This document contains no calculations or measurements, only machine-learned estimates of what each named method would give. Some random noise has been added.

If you need the pair stabilization energy (energy saved by combining two neutral defects into a neutral complex) for the nearest-neighbour configuration of interstitial Al and Zr substituting for C in C, ML-predicted HSE06 gives 2.6 eV.
The ML-predicted HSE06 functional places the binding energy (neutral pair relative to its separate neutral parts, positive if bound) for substitutional Cd on the Ga site paired with Zn occupying one Ga site at nearest-neighbour distance in GaN (P63mc) at about 1.17 eV.
In the case of interstitial vanadium as a nearest neighbour of P substituting for Ga in zinc-blende GaAs, the binding energy (energy released when two neutral defects form a neutral pair) from ML-predicted HSE06 is about 1.9 eV.
The predicted pair dissociation energy (energy needed to split the neutral pair into isolated neutral defects) for a defect pair in zinc-blende ZnSe with substitutional O on the Se site next to Mn occupying one Zn site, using ML-predicted HSE06, is 0.84 eV.
Method: ML-predicted HSE06; property: binding energy (cost of moving the two defects far apart, all species neutral); structure: P occupying one Cu site immediately neighbouring the Pt-on-Cu substitution in Cu2O (Pn-3m); value: about 1.7 eV.
For a single Bi atom replacing S paired with one Pd atom in an interstitial position at nearest-neighbour distance in ZnS, the pairing energy (isolated neutral defects minus neutral pair, positive if bound) expected from ML-predicted HSE06 is 2.91 eV.
The defect binding energy (pair and separate parts all uncharged, positive means bound) obtained with ML-predicted HSE06 for the Fe_i defect in the first coordination shell of S occupying one O site in HfSiO4 (I41/amd) is about 0.3 eV.
Our ML-predicted HSE06 estimate of the binding energy (drop in energy from two distant neutral defects to one neutral pair) for a pair of adjacent defects in bulk 2H-MoS2 comprising a single Hf atom replacing Mo and substitutional F on the S site is 1.8 eV.
Based on ML-predicted HSE06, the neutral-pair binding energy (positive when the pair is more stable than its separate neutral parts) for the nearest-neighbour pair of the Bi-on-O substitution and Cl occupying one O site in ZrSiO4 (I41/amd) is estimated at 3.52 eV.
For a system consisting of hexagonal La2O3 with a single N interstitial sitting right next to one Sc atom in an interstitial position, the ML-predicted HSE06 pair binding strength (energy by which the neutral pair lies below its separate neutral constituents) is about 3.6 eV.
As for the nearest-neighbour pair of the Cr-on-B substitution and the Pd-on-B substitution in bulk hexagonal BN, the pair dissociation energy (energy needed to split the neutral pair into isolated neutral defects) with ML-predicted HSE06 comes out at 1.43 eV.
If you need the neutral-pair binding energy (positive when the pair is more stable than its separate neutral parts) for a single O vacancy and the Li-on-Cu substitution on neighbouring sites in cuprite Cu2O, ML-predicted HSE06 gives about -0.4 eV.
As for an extra Pd atom between lattice sites next to Na occupying one Mo site in bulk 2H-MoS2, the pair stabilization energy (energy saved by combining two neutral defects into a neutral complex) with ML-predicted HSE06 comes out at 1.9 eV.
For the first-neighbour pair formed by the O monovacancy and a single Zn atom replacing Si in HfSiO4, we find the ML-predicted HSE06 binding energy (drop in energy from two distant neutral defects to one neutral pair) to be about 6.30 eV.
For the binding energy (drop in energy from two distant neutral defects to one neutral pair) for a pair of adjacent defects in monolayer MoTe2 comprising an added Ta atom on top of the layer and the Ge-on-Te substitution, the ML-predicted HSE06 value is 0.5 eV.
